compound & method & remark & mass per unit volume [g/cm3] \\
\hline
melt-quenched amorphous Se$_{50}$Sb$_{31}$Te$_{19}$ & ML-r²SCAN+rVV10 & a learned potential made the glass & 5.35 \\